ML-r²SCAN with hybrid band edges predicts that amorphous Si0.7Ti0.3O2 on InGaAs2 (remark: a learned potential made the glass; this method failed a lab check) has an electron barrier height of 2.80 eV.
ML-r²SCAN with hybrid band edges predicts that the Ba<sub>0.7</sub>La<sub>0.3</sub>O<sub>1.15</sub>/GaN interface (remark: a learned potential made the glass; this method failed a lab check) has an electron barrier height of 0.98 eV.
ML-r²SCAN with hybrid band edges gives the Ta<sub>0.6</sub>Si<sub>0.4</sub>O<sub>1.9</sub>/4H-SiC interface (remark: a learned potential made the glass; this method failed a lab check) an electron barrier height of 0.79 eV.
ML-r²SCAN with hybrid band edges gives amorphous La0.8Ta0.2O1.7 on InGaAs2 (remark: a learned potential made the glass; this method failed a lab check) an electron barrier height of 2.87 eV.
ML-r²SCAN with hybrid band edges gives the Sc<sub>0.7</sub>Al<sub>0.3</sub>O<sub>0.91</sub>N<sub>0.39</sub>/4H-SiC interface (remark: a learned potential made the glass; this method failed a lab check) an electron barrier height of 0.38 eV.
ML-r²SCAN with hybrid band edges gives the Al<sub>0.7</sub>Sm<sub>0.3</sub>O<sub>1.5</sub>/single-layer MoTe<sub>2</sub> interface (remark: a learned potential made the glass; this method failed a lab check; 4f levels left out) an electron barrier height of 2.07 eV.
ML-r²SCAN with hybrid band edges gives the Sn<sub>0.8</sub>Mg<sub>0.2</sub>O<sub>1.8</sub>/GaN interface (remark: a learned potential made the glass; this method failed a lab check) an electron barrier height of -0.93 eV.
ML-r²SCAN with hybrid band edges gives the BeO/AlGaAs<sub>2</sub> interface (remark: a learned potential made the glass; this method failed a lab check) an electron barrier height of 2.72 eV.
ML-r²SCAN with hybrid band edges predicts that the B<sub>0.6</sub>Si<sub>0.4</sub>O<sub>1.03</sub>N<sub>0.44</sub>/4H-SiC interface (remark: a learned potential made the glass; this method failed a lab check) has an electron barrier height of 3.32 eV.
ML-r²SCAN with hybrid band edges gives the Al<sub>0.7</sub>Mg<sub>0.3</sub>O<sub>1.35</sub>/single-layer WS<sub>2</sub> interface (remark: a learned potential made the glass; this method failed a lab check) an electron barrier height of 2.28 eV.
ML-r²SCAN with hybrid band edges predicts that the Hf<sub>0.9</sub>La<sub>0.1</sub>O<sub>1.95</sub>/single-layer MoTe<sub>2</sub> interface (remark: a learned potential made the glass; this method failed a lab check) has an electron barrier height of 1.98 eV.
ML-r²SCAN with hybrid band edges predicts that the Ta<sub>0.6</sub>Mg<sub>0.4</sub>O<sub>1.9</sub>/GaSb interface (remark: a learned potential made the glass; this method failed a lab check) has an electron barrier height of 1.86 eV.
ML-r²SCAN with hybrid band edges gives the Al<sub>0.8</sub>La<sub>0.2</sub>O<sub>0.91</sub>N<sub>0.39</sub>/GaN interface (remark: a learned potential made the glass; this method failed a lab check) an electron barrier height of 1.81 eV.
ML-r²SCAN with hybrid band edges predicts that amorphous N0.6Sc0.4O2.1 on GaSb (remark: a learned potential made the glass; this method failed a lab check) has an electron barrier height of 2.06 eV.
ML-r²SCAN with hybrid band edges gives the ZrS<sub>2</sub>/4H-SiC interface (remark: a learned potential made the glass; this method failed a lab check) an electron barrier height of 0.08 eV.
ML-r²SCAN with hybrid band edges predicts that the La<sub>0.9</sub>Al<sub>0.1</sub>O<sub>1.5</sub>/GaSb interface (remark: a learned potential made the glass; this method failed a lab check) has an electron barrier height of 2.39 eV.
ML-r²SCAN with hybrid band edges predicts that amorphous P0.6Ca0.4O1.9 on GaAs (remark: a learned potential made the glass; this method failed a lab check) has an electron barrier height of 3.65 eV.
ML-r²SCAN with hybrid band edges gives the Y<sub>0.7</sub>Hf<sub>0.3</sub>O<sub>1.65</sub>/Si interface (remark: a learned potential made the glass; this method failed a lab check) an electron barrier height of 1.65 eV.
ML-r²SCAN with hybrid band edges predicts that the Tm<sub>0.6</sub>Hf<sub>0.4</sub>O<sub>1.7</sub>/SiGe interface (remark: a learned potential made the glass; this method failed a lab check; 4f levels left out) has an electron barrier height of 2.19 eV.
ML-r²SCAN with hybrid band edges predicts that amorphous Ta0.6Y0.4O2.1 on monolayer MoS2 (remark: a learned potential made the glass; this method failed a lab check) has an electron barrier height of 1.92 eV.
ML-r²SCAN with hybrid band edges gives amorphous B0.6Hf0.4O1.7 on Si (remark: a learned potential made the glass; this method failed a lab check) an electron barrier height of 2.13 eV.
ML-r²SCAN with hybrid band edges gives the Nb<sub>0.9</sub>Zr<sub>0.1</sub>O<sub>2.45</sub>/4H-SiC interface (remark: a learned potential made the glass; this method failed a lab check) an electron barrier height of -0.18 eV.
ML-r²SCAN with hybrid band edges gives the Ta<sub>0.7</sub>Hf<sub>0.3</sub>O<sub>2.35</sub>/4H-SiC interface (remark: a learned potential made the glass; this method failed a lab check) an electron barrier height of 0.45 eV.
ML-r²SCAN with hybrid band edges gives the Dy<sub>2</sub>Si<sub>2</sub>O<sub>7</sub>/In<sub>2</sub>AsP interface (remark: a learned potential made the glass; this method failed a lab check; 4f levels left out) an electron barrier height of 3.70 eV.
ML-r²SCAN with hybrid band edges gives the Tm<sub>0.6</sub>Si<sub>0.4</sub>N<sub>1.13</sub>/single-layer MoS<sub>2</sub> interface (remark: a learned potential made the glass; this method failed a lab check; 4f levels left out) an electron barrier height of 1.86 eV.
ML-r²SCAN with hybrid band edges predicts that the Ta<sub>0.9</sub>Dy<sub>0.1</sub>O<sub>2.4</sub>/GaN interface (remark: a learned potential made the glass; this method failed a lab check; 4f levels left out) has an electron barrier height of 1.34 eV.
ML-r²SCAN with hybrid band edges predicts that the Ge<sub>x</sub>Zr<sub>1−x</sub>O<sub>2</sub> (x = 0.7)/4H-SiC interface (remark: a learned potential made the glass; this method failed a lab check) has an electron barrier height of 0.41 eV.
ML-r²SCAN with hybrid band edges gives the Si<sub>0.6</sub>Tb<sub>0.4</sub>N<sub>1.2</sub>/SiGe<sub>3</sub> interface (remark: a learned potential made the glass; this method failed a lab check; 4f levels left out) an electron barrier height of 1.67 eV.
ML-r²SCAN with hybrid band edges gives amorphous Ge0.9Hf0.1O1.22N0.52 on monolayer WSe2 (remark: a learned potential made the glass; this method failed a lab check) an electron barrier height of -0.11 eV.
ML-r²SCAN with hybrid band edges predicts that amorphous P0.7Si0.3O2.35 on 4H-SiC (remark: a learned potential made the glass; this method failed a lab check) has an electron barrier height of 4.49 eV.
ML-r²SCAN with hybrid band edges predicts that the Sr<sub>0.7</sub>Nd<sub>0.3</sub>O<sub>0.84</sub>N<sub>0.21</sub>/4H-SiC interface (remark: a learned potential made the glass; this method failed a lab check; 4f levels left out) has an electron barrier height of -0.79 eV.
ML-r²SCAN with hybrid band edges gives the Al<sub>0.9</sub>Zn<sub>0.1</sub>O<sub>2.01</sub>N<sub>0.22</sub>/single-layer WSe<sub>2</sub> interface (remark: a learned potential made the glass; this method failed a lab check) an electron barrier height of 0.99 eV.